formula, symmetry, method, compression modulus [GPa]
HfSc3Al2B12, P-3m1, ML-r²SCAN, 199
Ta3W2B, Cmcm, ML-r²SCAN, 266